Estimated by a model fitted to DFT

Task: estimate the ML-estimated r2SCAN+rVV10 result for the RuAs2(001) (Pnnm)/AgCuS(100) (Cmcm) interface.
Answer: work of separation W_sep 1.27 J m-2